Predictions of a model fitted to DFT for possibly hypothetical materials (not calculations):

ML-r²SCAN with HSE06 band edges run on orthorhombic Er2ZrO5 in Pnma, interstitial O, growth conditions giving the lowest defect formation energy (remark: further charges may be stable) finished: formation energy with Fermi level in mid gap = 1.00 eV
ML-r²SCAN+rVV10 with HSE06 band edges run on monoclinic Ag2CdGeS4 in Pc, vacant Cd site, growth conditions giving the lowest defect formation energy (remark: further charges may be stable) finished: formation energy with Fermi level in mid gap = 1.13 eV
ML-r²SCAN with HSE06 band edges run on Al(SeO3)(OH) in P-1, H vacancy, in the growth that favours it most (remark: further charges may be stable) finished: formation energy with Fermi level in mid gap = 0.70 eV
an ML model of the study of a defect (r²SCAN, against HSE06's band edges) run on scheelite hafnium germanate, interstitial H atom (remark: further charges may be stable) finished: defect's formation energy in mid-gap, under the growth that favours it = 1.33 eV
an ML model of the study of a defect (r²SCAN, against HSE06's band edges, with one trapped carrier's self-interaction removed) run on monoclinic LaHfZrSn2Bi3O12 in P21/c, K incorporated on the Hf sublattice (remark: further charges may be stable) finished: defect's formation energy in mid-gap, under the growth that favours it = 1.48 eV
an ML model of the study of a defect (r²SCAN, against HSE06's band edges) run on tetragonal magnesium silicon arsenide in I-42d, Li incorporated on the Mg sublattice (remark: further charges may be stable) finished: defect's formation energy in mid-gap, under the growth that favours it = 0.38 eV
ML-r²SCAN+rVV10 with HSE06 band edges run on tetragonal Rb2HgSnSe4 in I-42m, Ag incorporated on the Sn sublattice, growth conditions giving the lowest defect formation energy (remark: further charges may be stable) finished: formation energy with Fermi level in mid gap = 1.22 eV
ML-r²SCAN+rVV10 with HSE06 band edges run on MgZnTe2 in Pna21, Mg vacancy, in the growth that favours it most (remark: further charges may be stable) finished: formation energy with Fermi level in mid gap = 0.79 eV
an ML model of the study of a defect (r²SCAN, against HSE06's band edges) run on tetragonal cadmium diphosphide in P43212, C incorporated on the P sublattice (remark: further charges may be stable) finished: defect's formation energy in mid-gap, under the growth that favours it = 2.16 eV
an ML model of the study of a defect (r²SCAN, against HSE06's band edges) run on tetragonal AgHg2AlS4 in I-42m, interstitial Na atom (remark: further charges may be stable) finished: defect's formation energy in mid-gap, under the growth that favours it = 0.58 eV
an ML model of the study of a defect (r²SCAN, against HSE06's band edges) run on ZnO in Fm-3m, interstitial H (remark: further charges may be stable) finished: defect's formation energy in mid-gap, under the growth that favours it = 0.83 eV
ML-r²SCAN with HSE06 band edges run on orthorhombic ZnBeS2 in Pna21, vacant Be site, growth conditions giving the lowest defect formation energy (remark: further charges may be stable) finished: formation energy with Fermi level in mid gap = 0.60 eV